# Learned estimates of DFT results for real and hypothetical materials

According to ML-r2SCAN with HSE06's shift, amorphous Mo45Y22Si20Hf13 oxide (remark: a learned potential made the glass; this method failed a lab check) has a predicted Tauc gap energy E_T of 4.2 eV. According to ML-r2SCAN, La4Zn5P (P-1) (remark: without LO-TO splitting) has a highest-frequency Γ mode without LO–TO splitting of 229 1/cm. At the ML-r2SCAN with HSE06 band edges level, RuGa/ZnO (10-10) (remark: this method failed a lab check) shows an n-type Schottky barrier height of 0.0 eV. According to ML-r2SCAN, a neutral Pt vacancy in FeCoPt4 (P4/mmm) (Pt-rich) has a formation enthalpy of 1.5 eV. At the ML-r2SCAN+rVV10 with HSE06 band edges level, P4/nmm WO3(001) on I41/a CaMoO4(001) shows a VBO (film − the substrate) of -0.3 eV. At the ML-r2SCAN+rVV10 with HSE06 band edges level, 1L ZrS3/TaS2 (remark: this method failed a lab check) shows an n-type Schottky barrier height of 1.4 eV. According to ML-r2SCAN+rVV10, Sr2LaBi2 (P-3m1, trigonal) has a ΔE_f of -1.0 eV atom⁻¹. According to ML-HSE06, on the structure from r2SCANh, TbWO4 (P21/c, monoclinic) has an electronic contribution to the relative permittivity at the HSE06 level of 5.3. At the ML-r2SCAN+D4 level, a (010)-oriented surface of NpPd6Au3 (P21/c, monoclinic) shows a γ_surf of 1.4 J/m^2. At the ML-r2SCAN level, Li2Fe2Ta2O9 (P-3c1, trigonal) shows a predicted band gap E_g of 1.8 eV. According to ML-r2SCAN, a (10-17)-oriented surface of MgNi9In2 (R-3m, rhombohedral) has a work function of 4.3 eV. At the ML-r2SCAN level, PdCu3In2 (P-3m1) shows a predicted band gap E_g of 0.0 eV. According to ML-r2SCAN, amorphous Sc62Si38 oxynitride with 18% N (remark: a learned potential made the glass) has a formation energy per atom of -3.0 eV atom⁻¹. At the ML-r2SCAN+U level, NiTiMoO6 (Pna21) (at 300 K) shows a κ_lat without phonon-isotope scattering of 5 W/(m·K). At the ML model of a learned potential level, amorphous As53Al38Mg9 oxide shows a density of 3.3 g/cm^3. According to ML-r2SCAN, Ti5Sn3 on CdTe(110) has an energy per unit interface area of 0.4 J/m^2. According to ML-r2SCAN+rVV10, non-crystalline 57.8TiO2-31.1ZrO2-6.1Nb2O5-5Al2O3 (mol%) (remark: a learned potential made the glass) has a density of 4.5 g/cm^3. At the ML-r2SCAN level, Hf3MnPt12 (P4/mmm, tetragonal) shows a ΔE_f of -1.0 eV atom⁻¹. According to ML-DD-RSH-CAM, H_i in CdPtCl6 (P-31c, trigonal) (remark: further charges may be stable) has an acceptor ionization energy (0/−) of 3.5 eV. According to ML-HSE06, Se_P in iron tetraphosphide (P21/c, monoclinic) (remark: further charges may be stable) has a (+/0) thermodynamic transition level above the valence band edge of 1.8 eV. According to ML-HSE06+SOC, the InGaAs (31.25% In)/AlGaAs (75% Al) heterojunction, pseudomorphic on GaAs(001) (remark: this method failed a lab check) has a CBO (second layer − the first layer) of 0.5 eV. At the ML-r2SCAN level, Ti2Pd8Ge (Immm, orthorhombic) shows a predicted band gap E_g of 0.0 eV. According to ML-r2SCAN+rVV10, a (210)-oriented surface of ordered InSb0.25P0.75 (P-43m, cubic) (from the bulk band edges) has an ionization energy of 4.9 eV. At the ML-HSE06 level, C3H5N7O7 (Pc, monoclinic) shows an optical permittivity ε_opt of 2.7.